Q: What does ML-r2SCAN with HSE06 band edges give for F-terminated diamond(001) with a Pd3B overlayer (remark: this method failed a lab check)?
A: The electron barrier is 1.38 eV.

Task: estimate the ML-r2SCAN+rVV10 result for MgPdIn3 in P21/c.
Answer: energy of formation -0.30 eV per atom

Q: What does ML-DFT-r2SCAN give for SnFeCs2Cl5F10 in #15 (remark: without LO-TO splitting)?
A: The top optical phonon is 657 cm⁻¹.

Q: What does an ML model of a dielectric-dependent hybrid + spin-orbit coupling give for the interface of Sr0.5Pb0.5Zr0.75Ti0.25O3 with PbSn0.5Ti0.5O3, coherently strained to (001)-oriented KNbO3 (remark: this method failed a lab check)?
A: The electron barrier from the first layer into the second is -0.44 eV.